Estimated by a model fitted to DFT

rutile CoF2(100)/PbFCl-type BaHCl(001) by ML-estimated r²SCAN+rVV10 → work of separation W_sep 0.42 J m-2
Ibam SiSe2(110) on I-42d MgGeAs2(100) by ML-estimated r²SCAN+rVV10 → work of separation W_sep 0.24 J m-2
cubic FeRh(110)/413 MAX phase AlTi4N3(0001) by ML-estimated r²SCAN+rVV10 → work of separation W_sep 4.68 J m-2
Pnma ThSe2(100) on Pa-3 RuTe2(100) by ML-estimated r²SCAN+rVV10 → work of separation W_sep 0.6 J m-2
δ-ZnCl2(110)/tetragonal CsAgO(100) by ML-estimated r²SCAN+rVV10 → work of separation W_sep 0.88 J m-2
delafossite PtCoO2(01-12)/tetragonal AgLaOS(001) by ML-estimated r²SCAN+rVV10 (remark: this method failed a lab check: work of separation) → work of separation W_sep 1.13 J m-2
P6/mmm LaZn5(11-21) on I41/amd Zr9S2(001) by ML-estimated r²SCAN+rVV10 → work of separation W_sep 2.8 J m-2
tetragonal Ti5Si4(001)/β-Mo2N(001) by ML-estimated r²SCAN+rVV10 → work of separation W_sep 3.76 J m-2
Cmcm TaB(010) on Pnma GaO2H(100) by ML-estimated r²SCAN+rVV10 (remark: this method failed a lab check: work of separation) → work of separation W_sep 2.51 J m-2
P-6m2 WN(0001) on P-31m Ta2N(11-2-1) by ML-estimated r²SCAN+rVV10 → work of separation W_sep 5.61 J m-2
cubic Li2Te(111)/cubic BaO(100) by ML-estimated r²SCAN+rVV10 → work of separation W_sep 0.7 J m-2
cubic ScS(100)/rhombohedral CuGaO2(01-12) by ML-estimated r²SCAN+rVV10 (remark: this method failed a lab check: work of separation) → work of separation W_sep 0.88 J m-2